Estimates for ideal, clean interfaces

surrogate r²SCAN+rVV10 run on NbFeSb(110)/BaZnO2(01-12) junction finished: work of separation = 2 J/m2